Machine-learning estimates, not calculations

Calculations on a complex of a barium atom occupying a hafnium site and an extra, interstitial potassium atom in monoclinic HfO2 (space group P21/c) with surrogate HSE06 (remark: shallow levels aren't counted) yield a ε(+1/-1) referenced to the valence band edge of 1.39 eV.